ordered Si0.5Ge0.5Ni (P6/mmm), paired Si-on-Ni and Ni-on-Si antisites, charge: 0 / ML-r²SCAN / energy cost of swapping two nearby atoms 2.0 eV
ordered In0.25Ga1.75Te2Se0.125S0.875 (110) (Imm2), from the bulk band edges / ML-HSE / ionisation energy 6.0 eV